Output of a DFT surrogate for known or invented materials (not simulated directly).

We ran ML-HSE on S on O's site in La2O3 [Ia-3] (remark: further charges may be stable) and found that its transition level above valence band (0/-1) is 4.55 eV.